Surrogate-model predictions

Compound  Functional  Remark  Ideal work of separation [J/m^2]
Cu2HgSiS4(010)/ZnGeN2(100)  estimated r2SCAN+rVV10  -  0.89
Pnma MoGe2(101) on Fm-3m LaN(100)  estimated r2SCAN+rVV10  this method failed a lab check: work of separation  1.69